{"compound": "KSeC2", "space_group": "P4/mmm, tetragonal", "method": "ML-DFT (r2SCAN)", "effective hole mass parallel to the ab plane [m_0]": 1.66}
{"compound": "CuAlSiTe4", "space_group": "I-4, tetragonal", "method": "ML-DFT (r2SCAN)", "effective hole mass parallel to the ab plane [m_0]": 0.51}